Learned estimates of DFT results for real and hypothetical materials.

formula & space group & method & remark & result \\
\hline
Ta6O7(10-14) slab & R-3m, rhombohedral & ML-r²SCAN+rVV10 & - & work function 3.69 eV \\
body-centered cubic K(110)/MgCu2-type NdPt2(110), lattice match 4 & - & ML-r²SCAN+rVV10 & this method failed a lab check & work of separation 1.15 J/m² \\
HfC/Si(111), with Te segregation & - & ML-r²SCAN with HSE06 band edges & this method failed a lab check & electron barrier 0.21 eV \\
Cr(110) on top of BaO(001) (rock salt structure) & - & ML-r²SCAN+rVV10 with HSE06 band edges & - & electron barrier 0.50 eV \\